Estimates from a network trained on simulations for known or invented materials (not calculations).

With ML-r2SCAN, we obtain for Pb5ScY (P21) a ρλ of 17.4 ×10⁻¹⁶ Ω m².